ML-r2SCAN+rVV10 predicts that the interface between antimony(0001) and sodium tantalate (001) (remark: this method failed a lab check) has a W_sep of 0.3 J/m^2.

ML-r2SCAN+rVV10 predicts that Pd(001) on Mo2C(111) (ζ-Fe2N structure) (remark: this method failed a lab check) has a W_sep of 4.0 J/m^2.

ML-r2SCAN+rVV10 predicts that the interface between CuZn(110) and tin dioxide (100) (remark: this method failed a lab check) has a W_sep of 1.3 J/m^2.

ML-r2SCAN+rVV10 predicts that the interface between nickel(001) and SrVO3(110) (remark: this method failed a lab check) has a W_sep of 1.8 J/m^2.

ML-r2SCAN+rVV10 gives Cu3Au(111) on WO2(111) (tugarinovite structure) (remark: this method failed a lab check) a W_sep of 1.5 J/m^2.

ML-r2SCAN+rVV10 gives the interface between aluminum(001) and magnesium silicon nitride (100) (remark: this method failed a lab check) a W_sep of 2.0 J/m^2.

ML-r2SCAN+rVV10 gives the interface between gallium(010) and B-ended ditantalum boride (001) (remark: this method failed a lab check) a W_sep of 2.8 J/m^2.

ML-r2SCAN+rVV10 predicts that the interface between lead(111) and lanthanum oxide (0001) (remark: this method failed a lab check) has a W_sep of 0.5 J/m^2.

ML-r2SCAN+rVV10 gives the interface between silver(001) and Ta-ended tantalum diboride (0001) (remark: this method failed a lab check) a W_sep of 3.2 J/m^2.

ML-r2SCAN+rVV10 predicts that the interface between strontium(111) and calcium oxide (001) (remark: this method failed a lab check) has a W_sep of 0.4 J/m^2.

ML-r2SCAN+rVV10 predicts that the interface between nickel(111) and lanthanum phosphate (001) (remark: this method failed a lab check) has a W_sep of 0.9 J/m^2.

ML-r2SCAN+rVV10 gives the interface between copper(001) and palladium silicide (11−21) (remark: this method failed a lab check) a W_sep of 3.1 J/m^2.

ML-r2SCAN+rVV10 predicts that the interface between cobalt aluminide (110) and barium oxide (001) (remark: this method failed a lab check) has a W_sep of 0.9 J/m^2.

ML-r2SCAN+rVV10 predicts that the interface between potassium(110) and Sr-ended SrVO3(001) (remark: this method failed a lab check) has a W_sep of 0.4 J/m^2.

ML-r2SCAN+rVV10 predicts that the interface between Cu3Au(111) and yttrium fluoride (111) (remark: this method failed a lab check) has a W_sep of 0.5 J/m^2.

ML-r2SCAN+rVV10 predicts that TiN(001) on Ca-ended CaZrO3(010) (orthorhombic perovskite structure) (remark: this method failed a lab check) has a W_sep of 1.1 J/m^2.

ML-r2SCAN+rVV10 gives Pt(111) on HfC(110) (rock salt structure) (remark: this method failed a lab check) a W_sep of 5.0 J/m^2.

ML-r2SCAN+rVV10 predicts that CuZn(110) on Al2O3(01−12) (corundum structure) (remark: this method failed a lab check) has a W_sep of 1.0 J/m^2.

ML-r2SCAN+rVV10 gives Ca(001) on Ta-ended Ta2N(0001) (ε-Fe2N structure) (remark: this method failed a lab check) a W_sep of 2.2 J/m^2.

ML-r2SCAN+rVV10 gives In(101) on WSi2(001) (molybdenum disilicide structure) (remark: this method failed a lab check) a W_sep of 1.7 J/m^2.

ML-r2SCAN+rVV10 gives CuAu(101) on O-ended PdCoO2(0001) (delafossite structure) (remark: this method failed a lab check) a W_sep of 2.3 J/m^2.

ML-r2SCAN+rVV10 predicts that the interface between nickel monoaluminide (110) and yttrium oxide (110) (remark: this method failed a lab check) has a W_sep of 1.3 J/m^2.

ML-r2SCAN+rVV10 gives Ni(111) on B-ended TaB2(0001) (aluminium diboride structure) (remark: this method failed a lab check) a W_sep of 4.2 J/m^2.

ML-r2SCAN+rVV10 predicts that the interface between nickel monoaluminide (110) and disilicon dinitride oxide (010) (remark: this method failed a lab check) has a W_sep of 1.9 J/m^2.